# Estimates from a network trained on simulations for materials that may not exist

Calculations on VPbO3Br (100) (space group Pnma) with ML-r2SCAN+rVV10 yield an ionization energy of 6.71 eV.
Calculations on cerium oxyselenide (01-11) (space group P-3m1) with ML-DFT (r2SCAN) yield an ionization energy of 2.79 eV.
Calculations on silicon diselenide (110) (space group I-43m) with ML-DFT (r2SCAN) yield an ionization energy of 6.09 eV.
Calculations on potassium iodate (11-20) (space group R3m) with ML-r2SCAN+rVV10 yield an ionization energy of 6.38 eV.
With ML-DFT (r2SCAN), we obtain for MgBiBaF7 (10-1) (space group P21/c) an ionization energy of 7.66 eV.
With ML-r2SCAN+rVV10, we obtain for Sc6Si2GeO15 (010) (space group Cmc21) an ionization energy of 7.17 eV.
Calculations on RhSeF (11-6) (space group C2/m) with ML-DFT (r2SCAN) yield an ionization energy of 5.85 eV.
Calculations on the (110) surface of LiBiTe2 (space group C2/c) with ML-DFT (r2SCAN) yield an ionization energy of 4.90 eV.
Calculations on ordered In0.75Ga0.25Sb (100) (space group P-43m) with ML-r2SCAN+rVV10 yield an ionization energy of 4.62 eV.
Calculations on MoIrSe4 (20-1) (space group Cm) with ML-r2SCAN+rVV10 yield an ionization energy of 5.26 eV.
With ML-DFT (r2SCAN), we obtain for indium vanadate (110) (space group I41/a) an ionization energy of 7.91 eV.
Calculations on the (100) surface of Ba3B19N7 (space group C2) with ML-DFT (r2SCAN) yield an ionization energy of 3.18 eV.